| Compound | Space group | Method | Estimated bandgap [eV] |
|---|---|---|---|
| Ir2O3Se | Pm | ML-DFT-HSE06 | 0.0 |
| RbLiHfCuAs2S8 | P1 | ML-DFT-HSE06 | 1.5 |
| BeZnB2F10 | C2 | ML-DFT-HSE06 | 9.2 |
| Lu2Mn3V13O41 | P-1 | ML-DFT-HSE06 | 2.5 |
| LiCuSe2 | P2_1/c | ML-DFT-HSE06 | 1.1 |
| Cr5(HSbO4)2(SbO4)2·4H2O | C2/c | ML-DFT-HSE06 | 3.5 |
| RbMoSbO6 | Imma | ML-DFT-HSE06 | 3.4 |
| AlGa3GeSe3S | Amm2 | ML-DFT-HSE06 | 1.8 |
| V7Se8 | P-3m1 | ML-DFT-HSE06 | 0.9 |
| K2LiTlMo2O10 | P1 | ML-HSE06+D3 | 3.7 |
| Sb2O5 | I-4 | ML-DFT-HSE06 | 2.4 |
| In36TcTe18Se17 | R3m | ML-DFT-HSE06 | 1.0 |
| ScSb15O24 | Pm | ML-DFT-HSE06 | 3.3 |
| ZnBe4Te5 | C2/m | ML-DFT-HSE06 | 2.2 |
| RbTaB2O6 | Pmn2_1 | ML-DFT-HSE06 | 5.1 |
| Zn7B36N36 | Cm | ML-DFT-HSE06 | 0.6 |